Surrogate-model predictions

Task: estimate the surrogate HSE06 result for Sr on Hf's site next to interstitial Cr in monoclinic HfO2 in P21/c.
Answer: energy gain upon Sr_Hf(0) + Cr_i(+3) → Sr_Hf–Cr_i(+3) 1.17 eV

Q: What does surrogate HSE06 give for an extra Mn atom between lattice sites with H at an interstitial site as its nearest neighbour in diamond cubic Si?
A: The pair binding energy for a Fermi level at the conduction band's bottom is 1.72 eV.